Estimates for ideal, clean interfaces

Q: What does estimated r2SCAN+rVV10 give for P63/mmc Ti(0001) on P-3m1 CaZn2As2(0001) (remark: this method failed a lab check: work of separation)?
A: The ideal work of separation is 2.69 J m⁻².

Q: What does estimated r2SCAN+rVV10 give for P6/mmm YSi2(11-20) on I-42d CaGeN2(110) (remark: this method failed a lab check: work of separation)?
A: The ideal work of separation is 1.65 J m⁻².

Q: What does estimated r2SCAN+rVV10 give for a film of Sr (111) on NaF (001) (remark: this method failed a lab check: a work of adhesion's change between two substrates)?
A: The ideal work of separation is 0.27 J m⁻².

Q: What does estimated r2SCAN+rVV10 give for A15 Cr3Si (100) on tetragonal AuI (001) (remark: this method failed a lab check: work of separation)?
A: The ideal work of separation is 1.24 J m⁻².

Task: estimate the estimated r2SCAN+rVV10 result for P6/mmm YSi2(11-20) on P4/mmm CuAu(110).
Answer: ideal work of separation 2.23 J m⁻²

Task: estimate the estimated r2SCAN+rVV10 result for rhombohedral NiS (11-20) on hexagonal GaN (10-10) (remark: this method failed a lab check: work of separation).
Answer: ideal work of separation 1.03 J m⁻²

Q: What does estimated r2SCAN+rVV10 give for tetragonal Ta2Ni (211) on fcc Al (110)?
A: The ideal work of separation is 4.5 J m⁻².

Q: What does estimated r2SCAN+rVV10 give for cubic YIr2 (110) on CsCl-type ThTe (110)?
A: The ideal work of separation is 3.76 J m⁻².

Q: What does estimated r2SCAN+rVV10 give for a film of Os (0001) on WSi2 (001) (remark: this method has passed no lab check, and failed one on pairs that react)?
A: The ideal work of separation is 4.66 J m⁻².

Task: estimate the estimated r2SCAN+rVV10 result for orthorhombic CoGe2 (110) on bcc Ta (110).
Answer: ideal work of separation 4.58 J m⁻²

Q: What does estimated r2SCAN+rVV10 give for Im-3m Li(110) on I-42d CuGaS2(110) (remark: this method failed a lab check: work of separation)?
A: The ideal work of separation is 1.62 J m⁻².

Task: estimate the estimated r2SCAN+rVV10 result for hexagonal LiPd (10-11) on fcc Cu (110).
Answer: ideal work of separation 2.67 J m⁻²

Q: What does estimated r2SCAN+rVV10 give for trigonal Er2O2Se (0001) on hexagonal WS2 (0001)?
A: The ideal work of separation is 0.38 J m⁻².

Q: What does estimated r2SCAN+rVV10 give for tetragonal Nb3Si (100) on trigonal SiTe2 (10-10)?
A: The ideal work of separation is 2.75 J m⁻².

Task: estimate the estimated r2SCAN+rVV10 result for α-Li3N (11-20) on rhombohedral YOF (0001).
Answer: ideal work of separation 1.43 J m⁻²

Q: What does estimated r2SCAN+rVV10 give for P63/mmc Dy(10-10) on Pm-3m SrMg(100)?
A: The ideal work of separation is 1.6 J m⁻².